Estimates for ideal, clean interfaces

1. P-3m1 SrMg2As2(10-11) on an I4_1/a BaMoO4(101) substrate: ML-r2SCAN+rVV10 W_sep 0.6 J/m2
2. P-3m1 Sc2C(10-10) on Fddd TiGe2(010): ML-r2SCAN+rVV10 W_sep 2.63 J/m2
3. Fm-3m NdS(100) on a Pa-3 ZnSe2(100) substrate: ML-r2SCAN+rVV10 (remark: this method failed a lab check: work of separation) W_sep 1.31 J/m2
4. Im-3m Ta(110) on a Pm-3m TiRu(111) substrate: ML-r2SCAN+rVV10 W_sep 4.83 J/m2
5. P-3m1 Ag2F(10-10) on a Cmcm Sr3Sn2O7(100) substrate: ML-r2SCAN+rVV10 (remark: this method failed a lab check: work of separation) W_sep 1.19 J/m2
6. P2_1/c Pd7Se2(10-1) on a Fd-3m SrPd2(100) substrate: ML-r2SCAN+rVV10 W_sep 2.83 J/m2
7. P6_3/mmc Dy(10-11) on a Cmcm TaB(010) substrate: ML-r2SCAN+rVV10 W_sep 3.88 J/m2
8. Pnma SrRuO3(010) on a Fd-3m ZnAl2O4(110) substrate: ML-r2SCAN+rVV10 (remark: this method failed a lab check: work of separation) W_sep 1.58 J/m2
9. Fd-3m NdPt2(110) on an I4/mmm Hf3Te2(001) substrate: ML-r2SCAN+rVV10 W_sep 1.09 J/m2
10. I4/mmm CaO2(001) on a Pm-3m SrZrO3(100) substrate: ML-r2SCAN+rVV10 W_sep 0.81 J/m2
11. Fm-3m LaSe(100) on a R-3m RbSmS2(10-14) substrate: ML-r2SCAN+rVV10 (remark: this method failed a lab check: work of separation) W_sep 1.26 J/m2
12. Pm-3n Mo3Ge(100) on a P4_2/mnm MoO2(100) substrate: ML-r2SCAN+rVV10 W_sep 2.78 J/m2